Machine-learning estimates, not calculations

Within estimated r2SCAN+rVV10, a Na2PtO2 (001)/GeSe (100) junction is found to have an interfacial work of separation of 0.54 J/m2.
a Ti3InN (100)/LiF (100) junction was studied in estimated r2SCAN+rVV10 (remark: this method failed a lab check: work of separation), where its interfacial work of separation equals 0.41 J/m2.
a Pd20Te7 (01-12)/MgAg (110) junction was studied in estimated r2SCAN+rVV10, where its interfacial work of separation equals 2.2 J/m2.
Within estimated r2SCAN+rVV10, I-42m Cu2ZnGeSe4(001) on R-3m NaLuS2(10-14) is found to have an interfacial work of separation of 0.78 J/m2.